Rough figures, taken from calculations and perturbed at random.

What does approximate DFT-HSE06 give for the E(+2/0) - E_VBM of interstitial O in monoclinic ZrO2 (P21/c)? 1.43 eV.
For the E(+2/0) - E_VBM for N-site O adjacent to B-site Si in c-BN, the approximate PBE0 value is about 4.28 eV.
With exchange and correlation described by approximate PBE0, the E(+3/+1) - E_VBM for Cl on O's site next to S on O's site in β-Ga2O3 (C2/m) is 1.95 eV.
Modelling In-site Ge adjacent to O-site N in c-In₂O₃ with approximate DFT-r2SCAN, one finds that the E(+3/0) - E_VBM is about 0.35 eV.
In the approximate DFT-HSE06 description of Si-site Al adjacent to an O interstitial defect in β-Si₃N₄ (P6₃/m, #176) (remark: the host may rearrange around Al_Si–O_i(-3)), the E(−1/−3) - E_VBM is 2.94 eV.
Approximate DFT-HSE06 | B on C's site next to S on C's site in C (Fd-3m) | acceptor ionization energy (0/−1) | about 4.9 eV
Within the approximate PBE0 approximation, the E(−3/−4) - E_VBM for Ga-site Ca adjacent to a missing Ga atom in β-Ga₂O₃ (remark: Ca_Ga–v_Ga(-3) may not be converged; Ca_Ga–v_Ga(-4) may not be converged; Ca_Ga–v_Ga can rearrange into a lower defect) takes the value 2.83 eV.
For a system consisting of a vacancy of O next to a vacancy of O in wurtzite ZnO (P63mc), the approximate DFT-r2SCAN E(+2/0) - E_VBM is 0.61 eV.
In approximate PBE0, the E(0/−2) - E_VBM associated with Hf-site Zr adjacent to an O self-interstitial in monoclinic HfO₂ (P2₁/c, #14) is 2.99 eV.
Going by approximate DFT-r2SCAN, the acceptor ionization energy (0/−1) for Hf-site Sc adjacent to a missing O atom in baddeleyite-type HfO₂ should be 3.84 eV.
This section concerns As-site C adjacent to As-site O in zinc-blende AlAs (F4̄3m, #216), whose E(0/−2) - E_VBM in approximate DFT-HSE06 is 1.61 eV.
For P-site Se adjacent to a H interstitial defect in zinc-blende InP, approximate DFT-HSE06 gives the E(+2/0) - E_VBM as 1.15 eV.
For the E(+7/+5) - E_VBM of O-site C adjacent to O-site F in bixbyite In₂O₃ (Ia3̄, #206) (remark: C_O–F_O(+7) may not be converged; the host may rearrange around C_O–F_O(+5); C_O–F_O(+5) may not be converged), approximate DFT-HSE06 yields 1.5 eV.
With exchange and correlation described by approximate DFT-HSE06, the E(+1/0) - E_VBM for Hf-site Si adjacent to Hf-site W in HfZrO₄ (Pc, #7, compositionally ordered alloy) is about 4.5 eV.
The short answer is that the approximate PBE0 E(0/−2) - E_VBM for N-site O adjacent to a N self-interstitial in 2H-AlN (remark: O_N–N_i(-2) has rearranged away from the named sites) is 3.61 eV.
